The numbers that follow are not calculations or measurements: all are machine-learned estimates of what the specified method would give. Some random noise has been added.

Property: dopant segregation energy (positive if the dopant prefers the semiconductor interior to every interface site); system: a single Zn atom replacing Ge where CaSi meets Ge(001) (remark: an idealized interface); surrogate r2SCAN value: -1.0 eV.
We report the surrogate r2SCAN solute segregation energy (energy with the dopant at its preferred interface site less that with it in the semiconductor) for the P-on-Si substitution where HfRh meets Si(001) (remark: an idealized interface) as about -1.0 eV.
Our surrogate r2SCAN estimate of the bulk-to-interface transfer energy (dopant energy at the best interface site minus that in the semiconductor) for substitutional Sb on the Si site at the interface that Si(111) forms with Ti3Pt5 (remark: an idealized interface) is about -0.78 eV.
Property: bulk-to-interface transfer energy (dopant energy at the best interface site minus that in the semiconductor); system: interstitial Zr at the boundary between Ge(001) and a film of W (bcc) (remark: an idealized interface); surrogate r2SCAN value: -2.4 eV.
Result for an extra B atom between lattice sites where Ni3Sb meets Si(001) (remark: an idealized interface), surrogate r2SCAN level, segregation energy (best interface site versus semiconductor bulk, negative values favour pile-up): -3.4 eV.
The short answer is that the surrogate r2SCAN segregation energy (negative when the best interface site is more stable than a site inside the semiconductor) for the C-on-Si substitution at the junction of WSi2 and Si(001) (remark: an idealized interface) is 0.5 eV.
Note on Sn at a site normally held by Si at the boundary between Si(001) and a film of amorphous Hf2La2O7 (remark: an idealized interface; a learned potential made the glass): segregation energy (best interface site versus semiconductor bulk, negative values favour pile-up) with surrogate r2SCAN is 0.17 eV.
With surrogate r2SCAN, the dopant segregation energy (best interface site relative to the semiconductor interior, negative if the interface is preferred) for the Zn_i defect at the Si(110) face beneath a layer of HfN (remark: an idealized interface) is -1.5 eV.
